To the reader: each result here is what a machine-learned model estimates the named functional would give, not a calculation or measurement. Some random noise has been added.

Note that the surrogate r²SCAN segregation energy for an extra zinc atom between lattice sites in the interfacial region of ScAs (rock salt)/Si(100) (remark: an idealized interface) is about -1.21 eV.
The best-site segregation energy (interface minus semiconductor interior) that surrogate r²SCAN assigns to sodium at an interstitial site at the interface of a-Ga₀.₉Al₀.₁O₁.₅ on Si(100) (remark: an idealized interface; a learned potential made the glass) is -3.29 eV.
We consider an interstitial sodium atom at the interface between alpha-FeSi₂ and Si(100) (remark: an idealized interface), for which the surrogate r²SCAN dopant segregation energy is about -2.2 eV.
Our surrogate r²SCAN estimate of the bulk-to-interface transfer energy (dopant energy at the best interface site minus that in the semiconductor) for nickel at an interstitial site at the boundary between Ge(100) and a film of PtAl₂ (relaxed from COD 9009032) (remark: an idealized interface) is about -1.58 eV.
The table lists the surrogate r²SCAN interface segregation energy (referenced to the dopant inside the semiconductor, negative if the best interface site attracts it) for interstitial oxygen at the interface between Bi and Si(100) (remark: an idealized interface) as -0.79 eV.
The surrogate r²SCAN prediction for the dopant segregation energy of the W_i defect at the plane of contact between Sc and SiGe(110) (remark: an idealized interface) is -1.5 eV.
